{"formula": "(001) CeGa5As3Rh7Au surface", "sg": "No. 35", "xc": "an ML model of the study of adsorption in HSE06 (starting from r2SCAN's structures)", "E_ad of H using HSE06 [eV]": -0.43}
{"formula": "Mo3Y on amorphous HfO2 with 4.5 O/nm² between them", "xc": "ML-r²SCAN", "remark": "a learned potential made the glass", "W_sep (unrelaxed) [J/m²]": 3.50}
{"formula": "a-Mg0.6Sc0.4O1.2/GaN interface", "xc": "ML-r2SCAN with hybrid band edges", "remark": "a learned potential made the glass; this method failed a lab check", "conduction-band offset ΔE_c (Mg0.6Sc0.4O1.2 relative to GaN) [eV]": 1.37}
{"formula": "In0.625Al0.1875Ga0.1875As/ZnS0.25Se0.4375Te0.3125 on InP(001)", "xc": "ML-HSE06 + SOC", "remark": "this method failed a lab check", "conduction band offset of ZnS0.25Se0.4375Te0.3125 with respect to In0.625Al0.1875Ga0.1875As [eV]": 0.55}
{"formula": "glassy Al20.6Si7.8P7.1O64.4", "xc": "ML-r2SCAN+rVV10", "remark": "a learned potential made the glass", "mass density ρ_m [g/cm^3]": 2.66}
{"formula": "NaCa4ZnNO8", "sg": "No. 1", "xc": "ML-r²SCAN", "static relative permittivity": 11.5}
{"formula": "cubic PbSe(110)/wurtzite-derived Mg2PN3(100) heterointerface", "xc": "ML-r2SCAN+rVV10 with HSE06 band edges", "valence band offset of PbSe with respect to Mg2PN3 [eV]": 0.75}
{"formula": "(001) Co6GeO2 surface", "sg": "No. 12", "xc": "ML-r²SCAN", "work function [eV]": 5.27}
{"formula": "amorphous SiO2–HfO2 dielectric stack incorporating a layer of Ta–Tl–O with cation fractions of 50% Ta and 50% Tl", "xc": "ML-r²SCAN", "remark": "a learned potential made the glass; this method failed a lab check; the HfO2 is largely crystalline", "V_t shift [V]": -0.667}
{"formula": "Ba6BiSe2I3", "sg": "No. 12", "xc": "ML-HSE", "predicted energy gap [eV]": 0.00}
{"formula": "LuNb4BWO16", "sg": "No. 2", "xc": "ML-r²SCAN", "average linear thermal expansivity at T = 300 K [ppm/K]": 4.8}
{"formula": "Se6H12Bi10O3", "sg": "No. 2", "xc": "ML-r2SCAN+rVV10", "effective mass of electrons [m0]": 0.36}
{"formula": "glassy GeSiTeSe (atomic ratio Ge:Si:Te:Se = 48:12:29:11)", "xc": "ML-r2SCAN+D3", "remark": "a learned potential made the glass", "predicted bandgap without tail states [eV]": 1.14}
{"formula": "Rb2ZnSnF6", "sg": "No. 160", "xc": "ML-r²SCAN", "effective mass of holes [m0]": 2.01}
{"formula": "CaHfTeO6", "sg": "No. 149", "xc": "ML-r²SCAN", "effective mass of electrons [m0]": 0.65}
{"formula": "monoclinic ScTaO4(010) on cubic Ge(100)", "xc": "ML-r2SCAN+rVV10", "remark": "this method failed a lab check", "ideal work of separation (W_sep) [J/m²]": 0.71}
{"formula": "orthorhombic CrB(010) on orthorhombic BaCO3(001)", "xc": "ML-r2SCAN+rVV10 with HSE06 band edges", "remark": "this method failed a lab check", "n-SBH [eV]": 1.50}
{"formula": "AgIn4AlSe3S5", "sg": "No. 160", "xc": "ML-r2SCAN+rVV10", "predicted energy gap [eV]": 0.42}
{"formula": "CaNaSF", "sg": "No. 129", "xc": "ML-HSE", "predicted energy gap [eV]": 4.33}
{"formula": "FrZr12Si12Sn8Te4", "sg": "No. 69", "xc": "ML-r2SCAN+rVV10", "bulk modulus B [GPa]": 63}
{"formula": "cubic YH2(110) on B2 NdHg(100)", "xc": "ML-r2SCAN+rVV10", "remark": "this method failed a lab check", "ideal work of separation (W_sep) [J/m²]": 1.64}
{"formula": "amorphous SiO2–HfO2 dielectric stack incorporating a layer of Nd–W–O with cation fractions of 50% Nd and 50% W", "xc": "ML-r²SCAN", "remark": "a learned potential made the glass; this method failed a lab check; the HfO2 is largely crystalline", "V_t shift [V]": -0.352}
{"formula": "glassy InGeSbSe (atomic ratio In:Ge:Sb:Se = 64:23:7:6)", "xc": "ML-r2SCAN+rVV10", "remark": "a learned potential made the glass", "ΔE_form [eV/atom]": 0.03}
{"formula": "(01-11) Cs5F4 surface", "sg": "No. 164", "xc": "ML-r²SCAN", "work function [eV]": 1.73}
{"formula": "Y8Cr", "sg": "I4/mmm", "xc": "ML-GGA-PBEsol", "bulk modulus B [GPa]": 41.6}
{"formula": "a-Al2O3 covered by crystalline MoTaC2, interfacial oxygen 4.5 nm⁻²", "xc": "ML-r²SCAN", "remark": "a learned potential made the glass; this method failed a lab check", "effective work function [eV]": 4.26}
{"formula": "Cd0.3125Mg0.6875S0.8125Se0.1875/Al0.25Ga0.75As0.25P0.75 on GaAs(001)", "xc": "ML-HSE06 + SOC", "remark": "this method failed a lab check", "conduction band offset of Al0.25Ga0.75As0.25P0.75 with respect to Cd0.3125Mg0.6875S0.8125Se0.1875 [eV]": 0.11}
{"formula": "CuZn(110)/Zr-terminated SrZrO3(010) stack", "xc": "ML-r2SCAN+rVV10 with HSE06 band edges", "n-SBH [eV]": 2.08}
{"formula": "KAgH8F10", "sg": "No. 146", "xc": "ML-r²SCAN", "effective mass of electrons [m0]": 0.69}
{"formula": "CuAu(101)/rutile-type GeO2(100) stack", "xc": "ML-r2SCAN+rVV10", "remark": "this method failed a lab check", "separation work [J/m²]": 0.56}
{"formula": "glassy Zn25.8Si8Ge6.3In2.1O57.7", "xc": "ML-r2SCAN+rVV10", "remark": "a learned potential made the glass", "mass density ρ_m [g/cm^3]": 4.71}
{"formula": "amorphous Al74Co11Bi8Ti7 oxide", "xc": "ML-r2SCAN+rVV10", "remark": "a learned potential made the glass", "E [GPa]": 139}